Machine-learning estimates for real and hypothetical materials (not first-principles results):

When ordered Mg0.5Zn0.5Co2S4 (F-43m) is calculated with ML-r²SCANh, the enthalpy of formation is -0.77 eV per atom.

When AlN(10-10) [P63mc] covered by TaAs(001) [I41md] is calculated with ML-r²SCAN+rVV10 with HSE06 band edges (remark: this method failed a lab check), the n-type barrier height is 2.52 eV.

When the CuSi2B2O8(001) surface (P-1) is calculated with ML-r²SCAN+rVV10, the specific surface energy is 0.58 J/m².

When Sb_S in ordered MgTe0.75S0.25 (Pmn21) (in the growth that favours it most) is calculated with ML-r²SCAN+rVV10 with HSE06 band edges (remark: further charges may be stable), the defect formation energy E^f for a mid-gap Fermi level is 0.98 eV.

We ran ML-DFT-r2SCAN on CaY2As6Ru3 (P4/mmm) and found that its ħω_p is 3.74 eV.

When amorphous Ta59P17Bi19B5 is calculated with ML-DFT-r2SCAN (remark: a learned potential made the glass), the mass density is 13.00 g/cc.

We ran ML-DFT-r2SCAN on a neutral Bi vacancy in Sr6AgBi2 (P-62m) (Bi-rich) and found that its energy of formation is 3.49 eV.

When Sr(111) bonded to LaAlO3(11−20) is calculated with ML-r²SCAN+rVV10 with HSE06 band edges, the n-type barrier height is 0.71 eV.